crystal  space group  system  theory  result
Al5Ge3P2Se15  P21/c  -  ML-r2SCAN and r2SCAN+rVV10  optical dielectric constant 6.81
Ba2TiO4  P21/c  Ba migration by the vacancy mechanism, charge: 2, path: the easiest  ML-HSE06 on a learned potential's paths  diffusion barrier 1.54 eV